Machine-learning estimates, not calculations

We ran ML-r2SCAN+rVV10 on Rh (001) deposited on rock salt-type KCl (001) (remark: this method failed a lab check: a work of adhesion's change between two substrates) and found that its work of separation is 0.58 J m-2.